Properties predicted by machine learning for possibly hypothetical materials

With ML-r²SCAN+rVV10, we obtain for a dilute Ti dopant in elemental bismuth in R-3m a solution energy relative to the elemental solute of 1.36 eV.

With ML-r²SCAN+U, we obtain for Cu3WO6 in Ia-3 a formation energy from the elements of -1.33 eV atom⁻¹.

Calculations on Mg9Zr6Si3BiAs3 in I4/mmm with ML-r2SCAN meta-GGA yield a compression modulus of 80 GPa.

With ML-HSE06 hybrid DFT, we obtain for Mo vacancy in CaMoO4 in I41/a (remark: further charges may be stable) a (+1/0) defect level above the top of the valence band of 2.41 eV.

Calculations on Ca3Zn4Ga4 in P1 with ML-r2SCAN meta-GGA yield a compression modulus of 56 GPa.

With ML-r2SCAN meta-GGA, we obtain for a neutral O vacancy in La2HfTiO6 in P21/c (O-rich) an E_f of 6.66 eV.

Calculations on Sr2SnS4 in C222 with ML-r²SCAN+rVV10 yield an effective mass of a hole (m*_h) of 1.20 m_e.

Calculations on an amorphous SiO2/HfO2 stack with an oxide layer whose cations are 75% boron and 25% yttrium with ML-r2SCAN meta-GGA (remark: a learned potential made the glass; this method failed a lab check; the HfO2 is largely crystalline) yield a Vth change of -0.229 V.